Surrogate-model predictions

When I4/mcm Zr2Si(101) on Fm-3m LiI(100) is calculated with estimated r²SCAN+rVV10 (remark: this method failed a lab check: work of separation), the work of separation is 0.84 J/m².
When I41/amd TiO2(112) on Cmc21 Bi2GeO5(100) is calculated with estimated r²SCAN+rVV10, the work of separation is 1.34 J/m².